According to ML-DFT (r2SCAN), HfNbAu6 [C2/m] has a plasma frequency of 3.8 eV.
According to ML-DFT (r2SCAN), Cu5 Ge2 Pt1 [I4/mmm, tetragonal] has a plasma frequency of 6.8 eV.
According to ML-DFT (r2SCAN), As4 Co1 Pt1 U2 [I4/mcm, tetragonal] has a plasma frequency of 2.4 eV.
According to ML-DFT (r2SCAN), Co1 Cu4 S4 [I-42m, tetragonal] has a plasma frequency of 1.8 eV.
At the ML-DFT (r2SCAN) level, AsLaSi2 [Pmc21] shows a plasma frequency of 2.9 eV.
According to ML-r²SCAN+rVV10, As2 Cd4 O1 [I4/mmm, tetragonal] has a plasma frequency of 1.0 eV.
At the ML-DFT (r2SCAN) level, Fe8 In1 Ta3 [P3m1, trigonal] shows a plasma frequency of 2.1 eV.
At the ML-DFT (r2SCAN) level, PuCo3 [Pm-3m] shows a plasma frequency of 3.5 eV.
At the ML-DFT (r2SCAN) level, Ba2 Cu4 Pd1 Sn3 [P-4m2, tetragonal] shows a plasma frequency of 4.0 eV.
At the ML-DFT (r2SCAN) level, Ca2 Cu5 Ga2 Zn6 [I-43m, cubic] shows a plasma frequency of 4.8 eV.
At the ML-DFT (r2SCAN) level, Ni3Ir4 [I4/mmm] shows a plasma frequency of 5.5 eV.
According to ML-DFT (r2SCAN), Ce2 Cr1 N3 [Immm, orthorhombic] has a plasma frequency of 1.4 eV.
According to ML-DFT (r2SCAN), Ag1 Ni15 P4 [P4/mmm, tetragonal] has a plasma frequency of 2.3 eV.
At the ML-DFT (r2SCAN) level, Ge1 Ir1 La1 [Pnma, orthorhombic] shows a plasma frequency of 2.6 eV.
At the ML-r²SCAN+rVV10 level, La5 Mg1 P1 Te11 [Pmmm, orthorhombic] shows a plasma frequency of 4.2 eV.
According to ML-DFT (r2SCAN), Ba2Mg4AlGe3 [P-4m2] has a plasma frequency of 3.5 eV.
At the ML-DFT (r2SCAN) level, Lu1 Os1 Pd1 [Pnma, orthorhombic] shows a plasma frequency of 3.1 eV.
According to ML-DFT (r2SCAN), Sr5Ga2Sb [I4/mcm] has a plasma frequency of 1.5 eV.
According to ML-DFT (r2SCAN), HfV3Mo8 [P3m1] has a plasma frequency of 4.7 eV.
According to ML-DFT (r2SCAN), Al4 Cu2 La1 Ru2 Zn4 [Imm2, orthorhombic] has a plasma frequency of 3.5 eV.
At the ML-DFT (r2SCAN) level, Fe2Ir [Cmcm] shows a plasma frequency of 4.9 eV.
At the ML-r²SCAN+rVV10 level, Ta2 Te4 Tl1 [P21/c, monoclinic] shows a plasma frequency of 1.7 eV.
At the ML-DFT (r2SCAN) level, Ge7 Hf3 Sc3 Tc3 [Immm, orthorhombic] shows a plasma frequency of 2.0 eV.
At the ML-DFT (r2SCAN) level, Cr1 Fe1 Ti1 V1 [P4mm, tetragonal] shows a plasma frequency of 4.4 eV.
At the ML-DFT (r2SCAN) level, MgAu4Pt2Sn [R-3m] shows a plasma frequency of 6.3 eV.
At the ML-DFT (r2SCAN) level, V2ErSr4O8 [Cmmm] shows a plasma frequency of 1.2 eV.
At the ML-DFT (r2SCAN) level, O3 Os1 [P6322, hexagonal] shows a plasma frequency of 3.1 eV.
According to ML-r²SCAN+rVV10, Ag4 Ir1 Ta1 [Cm, monoclinic] has a plasma frequency of 3.8 eV.
At the ML-DFT (r2SCAN) level, Co1 Ni3 [I4/mmm, tetragonal] shows a plasma frequency of 6.7 eV.
According to ML-DFT (r2SCAN), As1 Ba4 Bi5 O13 Ta1 [C2/m, monoclinic] has a plasma frequency of 1.8 eV.
At the ML-DFT (r2SCAN) level, Sc1 Zn1 Zr1 [Imma, orthorhombic] shows a plasma frequency of 3.1 eV.
At the ML-DFT (r2SCAN) level, Cu2 In6 Rh5 Zn1 [P-3m1, trigonal] shows a plasma energy in r2SCAN of 4.9 eV.